CsZnScF<sub>6</sub> (Imma, #74) by ML-r2SCAN shifted to the HSE06 gap => V-number 83
RbPbF6 (I-4m2) by ML-r2SCAN shifted to the HSE06 gap => V-number 23
YScGaSbO<sub>7</sub> (Imma, #74) by ML-r2SCAN shifted to the HSE06 gap => V-number 42
Cs<sub>2</sub>GaI<sub>3</sub> (C2/c, #15) by ML-r2SCAN+rVV10 shifted to the HSE06 gap => V-number 15
tantalum oxytrifluoride (P-1, #2) by ML-r2SCAN+rVV10 shifted to the HSE06 gap => V-number 46
Cs<sub>3</sub>YBr<sub>6</sub> (C2, #5) by ML-r2SCAN+rVV10 shifted to the HSE06 gap => V-number 34
Ca3MgNb2O9 (P21/c) by ML-r2SCAN shifted to the HSE06 gap => V-number 28
C<sub>14</sub>H<sub>15</sub>N<sub>3</sub>S (P-1, #2) by ML-r2SCAN+rVV10 shifted to the HSE06 gap => V-number 16
Rb<sub>8</sub>Mg<sub>4</sub>Po<sub>7</sub>GeO<sub>24</sub> (P-31m, #162) by ML-r2SCAN shifted to the HSE06 gap => V-number 21
NaCdIn2(VO4)3 (C2/c) by ML-r2SCAN shifted to the HSE06 gap => V-number 24
Ba3Ca2Mg3Zn2O10 (P-1) by ML-r2SCAN shifted to the HSE06 gap + spin-orbit coupling => V-number 35
Fr2Cs4Na3Lu3Cl18 (Fm-3m) by ML-r2SCAN+rVV10 shifted to the HSE06 gap => V-number 46
La<sub>12</sub>H<sub>22</sub>Er<sub>2</sub>O<sub>23</sub> (P1, #1) by ML-r2SCAN+rVV10 shifted to the HSE06 gap => V-number 33
In<sub>2</sub>NpO<sub>2</sub>Cl<sub>4</sub> (P2<sub>1</sub>, #4) by ML-r2SCAN+rVV10 shifted to the HSE06 gap => V-number 10
CsNaTl<sub>2</sub>Br<sub>8</sub> (I-4, #82) by ML-r2SCAN+rVV10 shifted to the HSE06 gap => V-number 9
Ag<sub>2</sub>CuHfO<sub>4</sub> (Imm2, #44) by ML-r2SCAN+rVV10 shifted to the HSE06 gap => V-number 10
CsV(CO<sub>3</sub>)<sub>2</sub> (P-1, #2) by ML-r2SCAN+U shifted to the HSE06 gap => V-number 34
RbTl<sub>2</sub>ZnF<sub>5</sub> (Immm, #71) by ML-r2SCAN shifted to the HSE06 gap => V-number 27
Ra<sub>2</sub>Al<sub>3</sub>BO<sub>8</sub> (P-1, #2) by ML-r2SCAN+rVV10 shifted to the HSE06 gap => V-number 61
K<sub>3</sub>Ca<sub>6</sub>I<sub>2</sub>ClO<sub>18</sub> (P2<sub>1</sub>/c, #14) by ML-r2SCAN shifted to the HSE06 gap => V-number 44
RbCo<sub>2</sub>RhBr<sub>8</sub> (R-3, #148) by ML-r2SCAN+U+rVV10 shifted to the HSE06 gap => V-number 8
KNiAsF6 (P3) by ML-r2SCAN+U shifted to the HSE06 gap => V-number 49
C14H20FNOS (P21) by ML-r2SCAN+rVV10 shifted to the HSE06 gap => V-number 34
Pb<sub>2</sub>SO<sub>2</sub>F<sub>2</sub> (P2/c, #13) by ML-r2SCAN+rVV10 shifted to the HSE06 gap => V-number 26